Predictions of a model fitted to DFT for possibly hypothetical materials (not calculations)

Crystal  Space group  Case  Theory  Work function φ [eV]
Zr2TaCo2  Immm  (112) surface  ML-PBEsol  4.2
(01-12) rhombohedral N11InB24 surface  R-3m, #166  -  ML-r2SCAN  4.6
(210) tetragonal Ti5Se4 surface  I4/m, #87  -  ML-r2SCAN  3.5
TiMoIr6  P-6m2  (11-22) surface  ML-r2SCAN  4.8
(10-10) trigonal In2S surface  P-3m1, #164  -  ML-r2SCAN  3.7
(103) orthorhombic Ag2Cu2Ga surface  Immm, #71  -  ML-r2SCAN  4.5
(21-30) hexagonal LaCu3Al2 surface  P6/mmm, #191  -  ML-r2SCAN  3.4
(10-10) hexagonal Hf5CSb3 surface  P6_3/mcm, #193  -  ML-r2SCAN  4.2
(11-21) hexagonal LaGa5 surface  P6/mmm, #191  -  ML-LDA  4.1
(10-10) hexagonal Cu2IrGe3 surface  P6_3/mmc, #194  -  ML-r2SCAN  4.6
(0001) rhombohedral Ti7Zr8C16 surface  R-3m, #166  -  ML-PBEsol  5.3
(111) orthorhombic Fe2AlSi4 surface  Fmm2, #42  -  ML-r2SCAN  4.6